Surrogate-model predictions

ML-predicted r2SCAN+rVV10 predicts that the Rh(111)/V-terminated A15-structured V$_3$Si(001) interface (remark: this method has passed no lab check, and failed one on pairs that react) has a work of separation (WoS) of 5 J/m².
ML-predicted r2SCAN+rVV10 gives ZrSe$_2$(0001) [P-3m1]/LaNbO$_4$(110) [C2/c] a work of interfacial separation of 0.5 J/m².
ML-predicted r2SCAN+rVV10 gives TiN(100) [Fm-3m]/ErNiSb(110) [F-43m] (remark: this method failed a lab check: work of separation) a work of interfacial separation of 1.5 J/m².
ML-predicted r2SCAN+rVV10 gives Fm-3m ZrN(100) on I-42m Cu2HgSiTe4(001) (remark: this method failed a lab check: work of separation) a work of interfacial separation of 1.1 J/m².
ML-predicted r2SCAN+rVV10 gives Ba$_2$ZnN$_2$(101) [I4/mmm]/MgF$_2$(100) [P4$_2$/mnm] a work of interfacial separation of 0.3 J/m².
ML-predicted r2SCAN+rVV10 gives Fd-3m ScNi2(110) on I4/mmm ZrAl3(001) a work of interfacial separation of 4.1 J/m².
ML-predicted r2SCAN+rVV10 gives LaGa$_2$(10-11) [P6/mmm]/Bi(0001) [R-3m] a work of interfacial separation of 0.9 J/m².
ML-predicted r2SCAN+rVV10 predicts that LaNbO$_4$(22-1) [C2/c]/Ga$_2$Te$_5$(100) [I4/m] has a work of interfacial separation of 0.6 J/m².
ML-predicted r2SCAN+rVV10 gives Zr$_3$Te(100) [I-4]/AgAuF$_4$(100) [I4/mcm] (remark: this method failed a lab check: work of separation) a work of interfacial separation of 5.8 J/m².
ML-predicted r2SCAN+rVV10 predicts that I4/mcm TiSb2(110) on R-3m Y2C(10-14) has a work of interfacial separation of 2 J/m².
ML-predicted r2SCAN+rVV10 gives the Zr(0001)/rock salt-structured LiCl(001) interface (remark: this method failed a lab check: a work of adhesion's change between two substrates) a work of separation (WoS) of 0.5 J/m².
ML-predicted r2SCAN+rVV10 predicts that NiGe(001) [Pnma]/ZnF$_2$(100) [P4$_2$/mnm] (remark: this method failed a lab check: work of separation) has a work of interfacial separation of 0.7 J/m².